Rough figures, taken from calculations and perturbed at random.

The approximate r2SCAN meta-GGA result for the lowest energy found relative to the nearest-neighbour configuration for defects 4.35 Å apart in charge state -2 of the N-Y pair (NO–YHf) in hafnon (HfSiO₄) is about -0.67 eV.
For In-vacancy-assisted migration of In-site Sn in zinc-blende InP (F4̄3m, no. 216, -2 charge state), the highest transition-state energy among solute hops expected from approximate HSE06 hybrid DFT is about 2.29 eV.
With exchange and correlation described by approximate HSE06+SOC, the conduction-band edge of In₀.₆₂₅Al₀.₃₇₅P above that of AlP₀.₆₂₅Sb₀.₃₇₅ for AlP0.625Sb0.375/In0.625Al0.375P on In0.125Al0.875As(001) is -0.15 eV.
This section concerns the C-Ta pair (CO–TaZr) in monoclinic ZrO₂ (remark: the host may rearrange around C_O–Ta_Zr(+7); C_O–Ta_Zr(+7) may not be converged), whose (7+/5+) charge transition level above the VBM in approximate HSE06 hybrid DFT is about 2.3 eV.
With exchange and correlation described by approximate HSE06 hybrid DFT, the segregation energy E_seg from the Si₀.₂₅Ge₀.₇₅ interior for gallium replacing germanium or silicon at the interface between the Ge layer and the Si₀.₂₅Ge₀.₇₅(001) substrate (1.59×10¹⁴ per cm²) (remark: the alloy is an ordered stand-in) is about -0.11 eV.
For the C-F pair (C_O–Fᵢ) in baddeleyite (ZrO₂) (remark: C_O–F_i(-1) can rearrange into a lower defect; the host may rearrange around C_O–F_i(-1); C_O–F_i can rearrange into a lower defect), the metastable (-/2-) charge transition level above the VBM expected from approximate HSE06 hybrid DFT is about 4.5 eV.
We consider Y3Si5 on AlN(000-1) (remark: this method failed its lab check), for which the approximate r²SCAN with HSE06 band edges n-type Schottky barrier height is 2.2 eV.
Approximate r²SCAN+rVV10 puts the ideal work of separation (W_sep) for orthorhombic YCuS₂(100)/cubic MgSe₂(100) at about 0.8 J m⁻².
With the approximate r2SCAN meta-GGA functional, the valence-band edge of In₀.₅Al₀.₅P above that of In₀.₅Ga₀.₅P for the interface of In0.5Al0.5P on In0.5Ga0.5P(001) works out to -0.3 eV.
For a system consisting of cubic Rb₂S(110) grown on triclinic Te₃SeO₈(001), the approximate r²SCAN+rVV10 with HSE06 band edges valence-band edge of Rb₂S above that of Te₃SeO₈ is 1.9 eV.
